Machine-learning estimates, not calculations

| crystal | space group | system | theory | remark | result |
|---|---|---|---|---|---|
| low quartz (SiO2) | - | Se on O's site next to interstitial Li | ML-HSE06 | shallow levels aren't counted | transition level below conduction band (+3/+1) 7.63 eV |
| monoclinic ZrO2 | - | Sn_Zr substitutional defect in the first coordination shell of Nb occupying one Zr site | surrogate HSE06 | shallow levels aren't counted | ε(-1/-2) measured down from the conduction band edge 1.05 eV |
| zinc-blende AlAs | - | As substituting for Al directly beside the Mg-on-Al substitution | ML-HSE06 | shallow levels aren't counted | CBM-referenced depth of ε(0/-1) 0.64 eV |
| zinc-blende GaSb | - | N_Sb-Li_i pair | estimated HSE06 | shallow levels aren't counted | ε(+1/-1) measured down from the conduction band edge 0.14 eV |
| silicon | - | As on Si's site next to interstitial Co | ML-HSE06 | shallow levels aren't counted | transition level below conduction band (+1/0) 0.29 eV |
| diamond-cubic Ge | Fd-3m | one Ti atom in place of a host Ge atom adjacent to N occupying one Ge site | ML-HSE06 | shallow levels aren't counted | depth of the 0/-1 level below the CBM 0.51 eV |
| anatase TiO2 | - | Hf at a Ti site next to a Mg atom occupying a Ti site | estimated HSE06 | shallow levels aren't counted | ε(+1/0) measured down from the conduction band edge 2.85 eV |
| diamond (C) | - | single F interstitial adjacent to a vacancy left by a missing C atom | surrogate HSE06 | shallow levels aren't counted | E_C − ε(0/-1) 3.74 eV |